Machine-learning estimates for possibly hypothetical materials (not first-principles results).

1. Zr-V-Ga compound ZrVGa2 (P4/mmm, No. 123): ML-r²SCAN imaginary part of the interband dielectric function at 0.5 eV 46
2. Tl2CuAsCl6 (C2, No. 5): ML-r²SCAN+rVV10 energy of cohesion 2.91 eV per atom
3. TlSeCl (P2_1/c, No. 14): ML-r²SCAN+rVV10 spacing of the two lowest CBs 0.07 eV
4. yttrium magnesium chromium sulfide (YMgCrS4) (Imma, No. 74): ML-r²SCAN estimated Eg (direct) 1.73 eV
5. calcium oxide (CaO) (Fm-3m, No. 225), (111) facet: ML-r²SCAN direction-averaged surface stress (tensile positive) -0.26 N/m
6. Zn2AuTaN4 (Pbca): ML-r²SCAN density 8.82 g cm⁻³
7. barium bismuth fluoride (BaBi2F8) (C2/m, No. 12), T/K = 300: ML-r²SCAN heat-capacity-weighted relative anharmonic linewidth (% of phonon frequency) 7.90
8. U3GaCu7Sn4B (C2/m, No. 12): ML-r²SCAN lateral contraction ratio ν 0.287
9. La-Mn-Ni compound LaMn2Ni2 (P4/mbm, No. 127): ML-r²SCAN reflectance dip wavelength 489 nm
10. Sc-Rh compound Sc3Rh (Immm, No. 71): ML-r²SCAN density 4.80 g cm⁻³
11. aluminum sulfide (AlS) (R3m, No. 160): ML-r²SCAN+rVV10 and r²SCAN maximum thickness-mode electromechanical coupling coefficient k_t² 0.69 %
12. MgIr4Pt3 (C2/m): ML-r²SCAN lowest Drude plasma frequency 3.28 eV